Surrogate-model predictions for possibly hypothetical materials (not first-principles results):

- melt-quenched amorphous In₀.₉₆H₀.₀₄ (mass density 2.427 g cm⁻³): ML-r2SCAN (remark: a learned potential made the glass) ε(0) 22.3
- V7Ni (space group I4/mmm): ML-r2SCAN estimated E_g 0.00 eV
- CuPbTi₂O₆ (space group C2/c): ML-r2SCAN formation energy -2.35 eV atom⁻¹
- Ba3TaNb2In3O15 (space group Cm), interstitial H: ML-DD-RSH-CAM (remark: further charges may be stable) (+/0) thermodynamic transition level above the valence band edge 4.54 eV